Rough figures, taken from calculations and perturbed at random

At the approximate HSE06 level, the In interstitial in the +3 charge state in α-Al2O3 shows a migration energy (in all three dimensions) of 2.69 eV.